{"compound": "film of Pt(111) on Pt2Si(100) (ThH2 type)", "method": "ML-r²SCAN+rVV10", "remark": "this method failed a lab check", "contact angle θ [°]": 46}
{"compound": "film of TiAl(101) on W2C(101) (ζ-Fe2N type)", "method": "ML-r²SCAN+rVV10", "remark": "this method failed a lab check", "contact angle θ [°]": 9}
{"compound": "Zr(0001) on B-ended YB2(0001) (aluminium diboride structure)", "method": "ML-r²SCAN+rVV10", "remark": "this method failed a lab check", "contact angle θ [°]": 0}
{"compound": "film of Pb(111) on NaCl(110) (rock salt type)", "method": "ML-r²SCAN+rVV10", "remark": "this method failed a lab check", "contact angle θ [°]": 112}
{"compound": "film of Sr(001) on WO3(001) (monoclinic tungsten trioxide type)", "method": "ML-r²SCAN+rVV10", "remark": "this method failed a lab check", "contact angle θ [°]": 1}
{"compound": "film of Ca(111) on ZrN(001) (rock salt type)", "method": "ML-r²SCAN+rVV10", "remark": "this method failed a lab check", "contact angle θ [°]": 0}
{"compound": "Rh(111) on TiSi(001) (FeB structure)", "method": "ML-r²SCAN+rVV10", "remark": "this method failed a lab check", "contact angle θ [°]": 37}
{"compound": "film of RuAl(110) on CaSnO3(001) (orthorhombic perovskite type)", "method": "ML-r²SCAN+rVV10", "remark": "this method failed a lab check", "contact angle θ [°]": 100}